# Estimates from a network trained on simulations for known or invented materials

With ML-r²SCAN, we obtain for Li3Pd2In3 [R3m] a B_0 of 73 GPa.
Calculations on MgWNi6 [P4/mmm] with ML-GGA-PBEsol yield a B_0 of 210 GPa.
Calculations on ThO [I41md] with ML-r2SCAN+rVV10 yield a B_0 of 131 GPa.
With ML-r²SCAN, we obtain for KZr2GeN4 [R-3m] a B_0 of 133 GPa.
Calculations on V2Ni6B [Fm-3m] with ML-r²SCAN yield a B_0 of 224 GPa.
With ML-r²SCAN, we obtain for CsRh4Ge3 [P31m] a B_0 of 50.4 GPa.
Calculations on PdAl31O48 [R3] with ML-r²SCAN yield a B_0 of 253 GPa.
Calculations on Ga2SnGeO7 [P41] with ML-r2SCAN+rVV10 yield a B_0 of 194 GPa.
With ML-r²SCAN, we obtain for ThIrSn [Pnma] a B_0 of 133 GPa.
With ML-r²SCAN, we obtain for LaCa4Al6 [P-6m2] a B_0 of 46.5 GPa.
With ML-r²SCAN, we obtain for Y6GaP2S3 [C2/m] a B_0 of 84 GPa.
With ML-r2SCAN+rVV10, we obtain for ordered Zr0.25Ti0.75Sc5Sb1.5As4.5 [C2/m] a B_0 of 93 GPa.
With ML-r²SCAN, we obtain for NiAs [Pbca] a B_0 of 139 GPa.
With ML-r²SCAN, we obtain for Sr2AlSb3P4O18 [I222] a B_0 of 64 GPa.
Calculations on MgZr2N3 [C2/m] with ML-GGA-PBEsol yield a B_0 of 226 GPa.
With ML-r²SCAN, we obtain for HfLaCO [R3m] a B_0 of 163 GPa.